Approximate values from a learned model for materials that may not exist.

[ML-r²SCAN on a learned potential's paths] B1 Ge2 Nb3 Ni2 (space group Pnnm, #58), migration of the boron vacancy, path: the easiest: migration barrier = 2.47 eV
[ML-HSE06 on a learned potential's paths] O3 Y2 (space group P-42_1c, #114), migration of the yttrium vacancy, ion charge: 3, path: the easiest: migration barrier = 2.03 eV
[ML-r²SCAN on a learned potential's paths] TiSi2 (space group P6422), Si migration by the vacancy mechanism, path: the easiest: migration barrier = 0.33 eV
[ML-r²SCAN on a learned potential's paths] bixbyite Nd2O3, migration of the neodymium vacancy, ion charge: 3, path: the easiest: migration barrier = 2.41 eV
[ML-r²SCAN on a learned potential's paths] C2 Zn1 (space group P4_2/mnm, #136), zinc hopping between interstitial positions, ion charge: 2, path: the easiest: migration barrier = 0.42 eV
[ML-r²SCAN on a learned potential's paths] BaZrO3 (space group Pm-3m), Ba migration by the interstitial mechanism, charge: 2, path: the easiest: migration barrier = 0.79 eV
[ML-r²SCAN on a learned potential's paths] Fe1 N1 Ta1 (space group Pnma, #62), iron hopping between interstitial positions, path: the easiest: migration barrier = 1.11 eV
[ML-r²SCAN on a learned potential's paths] Lu1 O3 Y1 (space group Pnma, #62), migration of the yttrium vacancy, ion charge: 1, path: the easiest: migration barrier = 3.06 eV
[ML-HSE06 on a learned potential's paths] Ge1 N4 Ti1 Zn2 (space group I-4, #82), migration of the zinc vacancy, ion charge: 2, path: the easiest: migration barrier = 1.24 eV
[ML-r²SCAN on a learned potential's paths] CaNiSn4 (space group Cmcm), Ca migration by the interstitial mechanism, path: the easiest: migration barrier = 0.57 eV
[ML-HSE06 on a learned potential's paths] Mo4 Na2 Se12 Si2 Zn1 (space group F-43m, #216), selenium hopping between interstitial positions, path: the easiest: migration barrier = 0.49 eV
[ML-HSE06 on a learned potential's paths] Al1 Ga14 Mn7 S29 (space group P2_1/c, #14), sulfur hopping between interstitial positions, path: the easiest: migration barrier = 0.94 eV
[ML-HSE06 on a learned potential's paths] Co3 Ga1 Sb5 Y2 (space group Pmn2_1, #31), migration of the cobalt vacancy, ion charge: 3, path: the easiest: migration barrier = 1.67 eV
[ML-r²SCAN on a learned potential's paths] LiInS2 (space group Ama2), Li migration by the vacancy mechanism, charge: 1, path: the easiest: migration barrier = 0.66 eV
[ML-HSE06 on a learned potential's paths] Pt2SiP6 (space group P21/c), P migration by the interstitial mechanism, charge: 2, path: the easiest: migration barrier = 0.93 eV
[ML-r²SCAN on a learned potential's paths] AgInSe2 (space group I-42d), Ag migration by the vacancy mechanism, charge: 1, path: the easiest: migration barrier = 0.58 eV